Surrogate-model predictions (not simulated directly)

Within ML-r2SCAN+rVV10, the N-ended ε-Fe2N-type Ta2N(−12−11)/W(110) interface (remark: this method failed a lab check) is found to have an interfacial cleavage energy of 4.41 J m-2. P42/nmc ZrO2(101) on Immm LiC(101) was studied in ML-r2SCAN+rVV10 (remark: this method failed a lab check), where its work of separation (WoS) equals 1.00 J m-2. Bi2Ge2S5 (P-3m1, No. 164) was studied in ML-DFT (r2SCAN), where its electronic dielectric permittivity εel (r2SCAN meta-GGA) equals 17.2. Within ML-DFT (r2SCAN), amorphous silicon-tellurium-sulfur (43 at.% Si, 40 at.% Te and 17 at.% S) (remark: a learned potential made the glass) is found to have an ε(0) of 9.3.